# Estimates from a network trained on simulations for possibly hypothetical materials

monoclinic CsAuBr4 (P21/c)
functional: ML-r2SCAN and r2SCAN+rVV10
clamped-ion dielectric permittivity ε(∞): 4.21

orthorhombic Er2HfO5 (Cmcm)
functional: ML-PBE0
clamped-ion dielectric permittivity ε(∞): 3.31

monoclinic ErP5 (P21/m)
functional: ML-HSE06
clamped-ion dielectric permittivity ε(∞): 10.5

CsPt2Se3 (R-3m)
functional: ML-HSE06
clamped-ion dielectric permittivity ε(∞): 7.65

orthorhombic BaAg2CS4 (I222)
functional: ML-HSE06
clamped-ion dielectric permittivity ε(∞): 5.25

monoclinic Lu4Fe3F12 (C2/m)
functional: ML-HSE06
clamped-ion dielectric permittivity ε(∞): 2.93

triclinic KTa2AgGe2S10 (P-1)
functional: ML-HSE06
clamped-ion dielectric permittivity ε(∞): 6.11

tetragonal Hf2ZrGeO8 (I-42m)
functional: ML-r2SCAN
electronic part of the relative permittivity at the r²SCAN level: 4.64